Estimates, from a fitted model

# ML-estimated volume modulus [GPa]
CaTe0.96S0.04 | 41.8
KScOSe (No. 62) | 58
CeB₂Pd₂C | 163
Si₀.₄Ge₀.₆O₂ | 48.4
BrCoHg₃O₄ | 58
Y₃Al₃Bi₂O₁₂ | 130
Ga₂S₂.₈₈O₀.₁₂ | 47.1
Ca(FeP₃)₄ | 148
Li₆Ge₂O₇ | 72
Ga₂InS₄ | 36.5
CrFe₃CuF₁₁ | 80
Cd₄In₂S₇ | 56
Ru₅Sb | 243
Mg2Cr3C | 125
NbAsI₁₀ | 9.9
Zr₀.₉₅Ti₀.₀₅O₀.₉₁ | 191
In₀.₉₄Ga₀.₀₆Te₀.₉₉ | 28.6
Dy₅Ni₂SiGe₄ | 97
HoGe₂Ni | 111
CaCl₆Ru (No. 2) | 12.4
Ge₅Ir₄ | 178
Au₈Cu₅ (No. 217) | 166
Mo₂In₂C (No. 194) | 125
Li₂PtO₂ | 98